* Zr₃N (P4₂/n): ML-r2SCAN, quasi-harmonic to first order mean linear thermal expansion at 300 K by r2SCAN 6.4 10⁻⁶/K
* GaTm₃O₆ (Cmc2₁), Pdᵢ center: an ML model of the study of a defect (r2SCAN, against HSE06's band edges) (remark: further charges may be stable) defect's formation energy in mid-gap, under the growth that favours it 4.31 eV